{"formula": "Rh₂Sb", "sg": "#225", "case": "antimony–rhodium anti-site defect pair, charge: 0", "xc": "ML-r2SCAN meta-GGA", "formation energy of a close antisite pair [eV]": 4.07}